{"formula": "CeGeSb", "sg": "F-43m", "xc": "ML-r2SCAN+rVV10", "remark": "without LO-TO splitting", "ω_max(Γ) [cm^-1]": 165}